Estimated by a model fitted to DFT

Within surrogate r²SCAN+rVV10, YNi2(100) [Fd-3m]/FeNi3(110) [Pm-3m] is found to have an ideal work of separation of 3.8 J/m^2.

Within surrogate r²SCAN+rVV10, RuO2(101) [P42/mnm]/CaZn2As2(0001) [P-3m1] (remark: this method failed a lab check: work of separation) is found to have an ideal work of separation of 0.8 J/m^2.

Hf5Ge3(10-10) [P63/mcm]/Mg(10-10) [P63/mmc] was studied in surrogate r²SCAN+rVV10, where its ideal work of separation equals 2.4 J/m^2.

Fe4N(100) [Pm-3m]/ZnS(100) [F-43m] was studied in surrogate r²SCAN+rVV10 (remark: this method failed a lab check: work of separation), where its ideal work of separation equals 2.7 J/m^2.

Within surrogate r²SCAN+rVV10, MgI2(0001) [P-3m1]/HfSe3(10-1) [P21/m] is found to have an ideal work of separation of 0.2 J/m^2.

Within surrogate r²SCAN+rVV10, Ni3S2(21-31) [R32]/LaLuO3(111) [Pnma] (remark: this method failed a lab check: work of separation) is found to have an ideal work of separation of 1.1 J/m^2.

Within surrogate r²SCAN+rVV10, TiB(210) [Pnma]/MoS2(0001) [P63/mmc] (remark: this method failed a lab check: work of separation) is found to have an ideal work of separation of 1 J/m^2.

Hf(10-10) [P63/mmc]/TiSe2(0001) [P-3m1] was studied in surrogate r²SCAN+rVV10, where its ideal work of separation equals 2.3 J/m^2.

ZnO(11-20) [P63mc]/ScTaO4(11-1) [P2/c] was studied in surrogate r²SCAN+rVV10, where its ideal work of separation equals 1.3 J/m^2.

Within surrogate r²SCAN+rVV10, P21/m ZrTe3(001) on Im-3m Nb(100) is found to have an ideal work of separation of 2.6 J/m^2.

Nb5Si3(101) [I4/mcm]/ZnSnF6(01-12) [R-3] was studied in surrogate r²SCAN+rVV10 (remark: this method failed a lab check: work of separation), where its ideal work of separation equals 2.3 J/m^2.

Cmcm CrB(021) on Pm-3m NdCd(111) was studied in surrogate r²SCAN+rVV10, where its ideal work of separation equals 3.5 J/m^2.

Within surrogate r²SCAN+rVV10, MoO2(100) [P42/mnm]/TaO2(100) [P42/mnm] is found to have an ideal work of separation of 1.5 J/m^2.

Pt(100) [Fm-3m]/LiI(100) [Fm-3m] was studied in surrogate r²SCAN+rVV10 (remark: this method failed a lab check: work of separation), where its ideal work of separation equals 1.1 J/m^2.

Within surrogate r²SCAN+rVV10, Pm-3m Sr3SnO(110) on C2/m SrBi2O4(100) (remark: this method failed a lab check: work of separation) is found to have an ideal work of separation of 0.5 J/m^2.

Within surrogate r²SCAN+rVV10, Mo(111) [Im-3m]/ZnS(100) [F-43m] (remark: this method failed a lab check: work of separation) is found to have an ideal work of separation of 2.6 J/m^2.

Within surrogate r²SCAN+rVV10, CrB(010) [Cmcm]/Ba2ZrO4(001) [I4/mmm] (remark: this method failed a lab check: work of separation) is found to have an ideal work of separation of 1.5 J/m^2.

Bi(01-15) [R-3m]/CaF2(111) [Fm-3m] was studied in surrogate r²SCAN+rVV10 (remark: this method failed a lab check: work of separation), where its ideal work of separation equals 0.2 J/m^2.

Sc2C(0001) [P-3m1]/Mg4Nb2O9(0001) [P-3c1] was studied in surrogate r²SCAN+rVV10 (remark: this method failed a lab check: work of separation), where its ideal work of separation equals 2.4 J/m^2.

Cr(100) [Im-3m]/Mg3P2(110) [Ia-3] was studied in surrogate r²SCAN+rVV10 (remark: this method failed a lab check: work of separation), where its ideal work of separation equals 1.6 J/m^2.

Within surrogate r²SCAN+rVV10, Pt2Ge3(100) [Pnma]/Mg(0001) [P63/mmc] is found to have an ideal work of separation of 2.3 J/m^2.

AcH2(111) [Fm-3m]/Dy2O2Te(101) [I4/mmm] was studied in surrogate r²SCAN+rVV10 (remark: this method failed a lab check: work of separation), where its ideal work of separation equals 1.2 J/m^2.

NbIr(101) [P4/mmm]/MoN(10-11) [P63mc] was studied in surrogate r²SCAN+rVV10, where its ideal work of separation equals 4.2 J/m^2.

Within surrogate r²SCAN+rVV10, I41/amd YSi2(103) on Fm-3m HfC(100) is found to have an ideal work of separation of 1.9 J/m^2.